Estimated by a model fitted to DFT

[ML-r2SCAN+rVV10] palladium diarsenide (100) [Pa3̄]/lanthanum copper oxyselenide (102) [P4/nmm] interface (remark: this method failed a lab check: work of separation): work of separation = 0.8 J/m²
[ML-r2SCAN+rVV10] I-4 BAsO4(100) on P42/mmc PtS(110): work of separation = 0.4 J/m²
[ML-r2SCAN+rVV10] palladium diantimonide (110) [Pa3̄]/silver indium selenide (101) [I4̄2d] interface (remark: this method failed a lab check: work of separation): work of separation = 0.9 J/m²
[ML-r2SCAN+rVV10] Co₂Al₉(001) [P2₁/c]/potassium chloride (100) [Fm3̄m] interface (remark: this method failed a lab check: work of separation): work of separation = 0.4 J/m²
[ML-r2SCAN+rVV10] chromium dioxide (110) [P4₂/mnm]/copper gallium oxide (011̄2) [R3̄m] interface (remark: this method failed a lab check: work of separation): work of separation = 1.4 J/m²
[ML-r2SCAN+rVV10] Gd₂BiO₂(101) [I4/mmm]/gallium oxide (011̄2) [R3̄c] interface (remark: this method failed a lab check: work of separation): work of separation = 1.8 J/m²
[ML-r2SCAN+rVV10] tungsten mononitride (101̄0) [P6̄m2]/LaPt₂(111) [Fd3̄m] interface: work of separation = 2.3 J/m²
[ML-r2SCAN+rVV10] niobium diantimonide (201̄) [C2/m]/cobalt monosilicide (110) [P2₁3] interface: work of separation = 1.7 J/m²
[ML-r2SCAN+rVV10] P213 RhSi(100) on R-3m PdCoO2(0001): work of separation = 4.5 J/m²
[ML-r2SCAN+rVV10] Pm-3m VTc(111) on F-43m CuCl(110) (remark: this method failed a lab check: work of separation): work of separation = 2.4 J/m²
[ML-r2SCAN+rVV10] germanium(110) [Fd3̄m]/lanthanum ferrite (100) [Pnma] interface: work of separation = 1.6 J/m²
[ML-r2SCAN+rVV10] LaNi₂(100) [Fd3̄m]/KLaO₂(101̄4) [R3̄m] interface (remark: this method failed a lab check: work of separation): work of separation = 1.1 J/m²
[ML-r2SCAN+rVV10] I41/amd YSi2(001) on R-3c LaAlO3(01-12) (remark: this method failed a lab check: work of separation): work of separation = 1.6 J/m²
[ML-r2SCAN+rVV10] PdHg(111) [P4/mmm]/XeF₃(111̄) [P2₁/c] interface (remark: this method failed a lab check: work of separation): work of separation = 2.1 J/m²
[ML-r2SCAN+rVV10] P-3m1 Ti2O(01-11) on R-3m NaLuS2(10-14) (remark: this method failed a lab check: work of separation): work of separation = 1.1 J/m²
[ML-r2SCAN+rVV10] Nb₃S₄(101̄0) [P6₃/m]/Pt₂Ge₃(100) [Pnma] interface: work of separation = 1.9 J/m²
[ML-r2SCAN+rVV10] cadmium diphosphide (100) [Pna2₁]/Cu₂CdSnTe₄(101) [I4̄2m] interface: work of separation = 0.8 J/m²
[ML-r2SCAN+rVV10] cobalt disilicide (111) [Fm3̄m]/ditantalum silicide (112) [I4/mcm] interface: work of separation = 3.8 J/m²
[ML-r2SCAN+rVV10] iron diselenide (001) [Pnnm]/disilicon dinitride oxide (100) [Cmc2₁] interface: work of separation = 2.1 J/m²
[ML-r2SCAN+rVV10] Fm-3m Cs2ZrCl6(100) on P63mc AlN(11-20): work of separation = 0.3 J/m²
[ML-r2SCAN+rVV10] ZrIr₃(111) [Pm3̄m]/zirconia(111) [Fm3̄m] interface (remark: this method failed a lab check: work of separation): work of separation = 1.5 J/m²
[ML-r2SCAN+rVV10] gold(100) [Fm3̄m]/BaAu₂O₄(100) [I4₁/a] interface (remark: this method failed a lab check: work of separation): work of separation = 1.7 J/m²
[ML-r2SCAN+rVV10] CuZn(110)/silica(001) (α-cristobalite type) (remark: this method failed a lab check: a work of adhesion's change between two substrates): work of separation = 1.5 J/m²
[ML-r2SCAN+rVV10] scandium digermanide (010) [Cmcm]/niobium diboride (0001) [P6/mmm] interface: work of separation = 4.6 J/m²